Task: estimate the ML model of a dielectric-dependent hybrid with spin–orbit coupling result for the junction between SrHfO₃ and Ba₀.₅Pb₀.₅Hf₀.₇₅Ti₀.₂₅O₃, pseudomorphic on BaSnO₃(001) (remark: this method failed a lab check).
Answer: hole barrier from the first layer into the second -0.90 eV

Task: estimate the ML model of a dielectric-dependent hybrid with spin–orbit coupling result for the junction between La₀.₅Y₀.₅Al₀.₂₅Sc₀.₇₅O₃ and KNb₀.₂₅Ta₀.₇₅O₃, pseudomorphic on SrZrO₃(001) (remark: this method failed a lab check).
Answer: hole barrier from the first layer into the second -0.19 eV

Q: What does an ML model of a dielectric-dependent hybrid with spin–orbit coupling give for PbTiO3/BaTiO3 on AgNbO3(001) (remark: this method failed a lab check)?
A: The hole barrier from the first layer into the second is 0.85 eV.

Q: What does an ML model of a dielectric-dependent hybrid with spin–orbit coupling give for the junction between β-Al₀.₂₅In₀.₅Ga₁.₂₅O₃ and β-Ga₁.₇₅In₀.₂₅O₃, pseudomorphic on β-Al₀.₅In₀.₅GaO₃(010) (remark: this method failed a lab check)?
A: The hole barrier from the first layer into the second is 0.13 eV.

Q: What does an ML model of a dielectric-dependent hybrid with spin–orbit coupling give for the junction between β-Ga₀.₇₅Al₁.₂₅O₃ and β-Ga₁.₂₅Al₀.₇₅O₃, pseudomorphic on β-AlGaO₃(2̄01) (remark: this method failed a lab check)?
A: The hole barrier from the first layer into the second is -0.18 eV.

Q: What does an ML model of a dielectric-dependent hybrid with spin–orbit coupling give for the junction between LaLu₀.₂₅Ga₀.₇₅O₃ and Ag₀.₅K₀.₅TaO₃, pseudomorphic on K₀.₅Ag₀.₅TaO₃(001) (remark: this method failed a lab check)?
A: The hole barrier from the first layer into the second is -0.01 eV.

Q: What does an ML model of a dielectric-dependent hybrid with spin–orbit coupling give for LaInO3/Ba0.5Sr0.5HfO3 on SrHf0.25Ti0.75O3(001) (remark: this method failed a lab check)?
A: The hole barrier from the first layer into the second is 0.68 eV.

Q: What does an ML model of a dielectric-dependent hybrid with spin–orbit coupling give for the junction between SrHfO₃ and KNbO₃, pseudomorphic on KSbO₃(001) (remark: this method failed a lab check)?
A: The hole barrier from the first layer into the second is -0.32 eV.